Compound & Space group & Theory & ωLO,max [1/cm] \\
\hline
Ba2 C1 Cr1 O6 & I4/mmm, tetragonal & ML-r2SCAN+U and PBEsol+U & 1422 \\
Al2 Cr1 Fe1 O11 Ta2 & P6322, hexagonal & ML-DFT (r2SCAN) & 851 \\
strontium calcium oxide (SrCa3O4) & Pm-3m, cubic & ML-DFT (r2SCAN) & 532 \\
strontium bismuth fluoride (SrBi2F12) & P-1, triclinic & ML-r2SCAN+rVV10 and r2SCAN & 619 \\